Surrogate-model predictions

## 3C-CSi (F-43m, #216), pair made of H in an interstitial position and a vanadium-on-Si substitution
ML-HSE06 results
binding energy (positive if they attract) (between neutral defects): 1.89 eV